Calculated results with some random noise added

monoclinic HfO2 (P21/c), Ca on Hf's site next to Ta on Hf's site
functional: approximate HSE06
(-/2-) thermodynamic transition level above the valence band edge: 4.49 eV